Estimated by a model fitted to DFT

Task: estimate the ML-predicted hybrid DFT (HSE06) result for I on O's site next to interstitial Cu in monoclinic HfO2 in P21/c (remark: shallow levels aren't counted).
Answer: transition level above valence band (+5/+3) 0.66 eV